compound & method & remark & Φ$_{Bn}$ [eV] \\
\hline
Nb$_3$Sn/CdS(0001) Schottky contact & ML-r2SCAN with HSE06 band edges & this method failed a lab check & -0.06 \\
CaSi/GaN(10$\bar{1}$0) Schottky contact & ML-r2SCAN with HSE06 band edges & this method failed a lab check & 0.82 \\
TiRh$_3$/Si(001) Schottky contact & ML-r2SCAN with HSE06 band edges & this method failed a lab check & 0.59 \\
NbIr$_3$/c-BN(001) Schottky contact & ML-r2SCAN with HSE06 band edges & this method failed a lab check & 3.60 \\
HfRh$_3$/AlN(0001) Schottky contact & ML-r2SCAN with HSE06 band edges & this method failed a lab check & 3.06 \\
V$_3$Pd/AlGaN$_2$(0001) Schottky contact & ML-r2SCAN with HSE06 band edges & this method failed a lab check & 0.81 \\
VCoSi on InP(110) & ML-r2SCAN with HSE06 band edges & this method failed a lab check & 0.28 \\
TaV$_2$/Ga$_2$AsP(001) Schottky contact & ML-r2SCAN with HSE06 band edges & this method failed a lab check & 1.06 \\
ScGe/InAlAs$_2$(110) Schottky contact & ML-r2SCAN with HSE06 band edges & this method failed a lab check & 0.33 \\
MgAu/3C-SiC(110) Schottky contact & ML-r2SCAN with HSE06 band edges & this method failed a lab check & 0.74 \\
YRh/AlGaN$_2$(0001) Schottky contact & ML-r2SCAN with HSE06 band edges & this method failed a lab check & 1.29 \\
MoRh3 on InGaP2(001) & ML-r2SCAN with HSE06 band edges & this method failed a lab check & 0.85 \\